Surrogate-model predictions

Interstitial H next to interstitial Ni in Cu2O (Pn-3m) was studied in ML-estimated HSE06 (remark: shallow levels aren't counted), where its (+1/0) thermodynamic transition level above the valence band edge equals 0.95 eV.
Within ML-predicted HSE06, the Mnᵢ–Sn_Y center in cubic O₃Y₂ is found to have a pair binding energy (energy released on pairing) for Sn_Y (q = -1) + Mnᵢ (q = +1) -> (Sn_Y-Mnᵢ) (q = 0) of 1.27 eV.